Machine-learning estimates, not calculations

We ran ML-estimated r2SCAN+rVV10 on I41md TaAs(101) on Pm-3m MgPd(110) and found that its ideal work of separation is 2.32 J/m².
When the tetragonal CoPt(001)/monoclinic AlNbO4(20-1) interface is calculated with ML-estimated r2SCAN+rVV10 (remark: this method failed a lab check: work of separation), the ideal work of separation is 0.88 J/m².
We ran ML-estimated r2SCAN+rVV10 on the tetragonal V3B2(100)/TiSi2-type RuAl2(111) interface (remark: this method failed a lab check: work of separation) and found that its ideal work of separation is 4.06 J/m².
We ran ML-estimated r2SCAN+rVV10 on the monoclinic TaSb2(001)/fcc Pd(111) interface and found that its ideal work of separation is 4.13 J/m².
When the orthorhombic BaTiO3(010)/orthorhombic Sc2Te3(001) interface is calculated with ML-estimated r2SCAN+rVV10, the ideal work of separation is 1.23 J/m².
We ran ML-estimated r2SCAN+rVV10 on Pa-3 MgTe2(110) on P42/mnm SnO2(110) and found that its ideal work of separation is 1.55 J/m².
When Fm-3m ThN(100) on Fm-3m ScS(100) is calculated with ML-estimated r2SCAN+rVV10, the ideal work of separation is 2.28 J/m².
We ran ML-estimated r2SCAN+rVV10 on Pa-3 PtAs2(110) on Fm-3m SnF3(110) and found that its ideal work of separation is 0.63 J/m².